Estimated by a model fitted to DFT

According to ML-predicted r2SCAN+rVV10, MoP₂ (010) on a trigonal SiO₂ (101̄0) substrate (remark: this method failed a lab check: work of separation) has a W_sep of 1.75 J/m2.